Surrogate-model predictions

Formula & Space group & System & Method & Result \\
\hline
HZO & Pc & La(Hf)–Ga(Hf) complex, an ordered alloy & estimated DFT-HSE06 & complex binding energy for Ga(Hf)′ + La(Hf)′ ⇌ (Ga(Hf)-La(Hf))′′ (> 0 is attractive) 0.13 eV \\
monoclinic hafnium oxide & P2_1/c & Fe(i)–Fe(i) complex & ML-DFT-HSE06 & complex binding energy for Fe(i)^× + Fe(i)^• ⇌ (Fe(i)-Fe(i))^• (> 0 is attractive) 0.41 eV \\